At the ML-r2SCAN+rVV10 level, CsNaI$_2$ (space group R$\bar{3}$m) shows a predicted direct band gap with SOC of 4.01 eV.
At the ML-HSE06 level, Ag$_2$Zr(PO$_4$)$_2$ (space group P$\bar{4}$3m) shows a predicted direct band gap with SOC of 4.33 eV.
According to ML-HSE06, Tl2TbSbS4 (space group P2/m) (remark: 4f levels left out) has a predicted direct band gap with SOC of 1.06 eV.
According to ML-HSE06, Fr$_2$KAu$_3$F$_{12}$ (space group R$\bar{3}$) has a predicted direct band gap with SOC of 4.69 eV.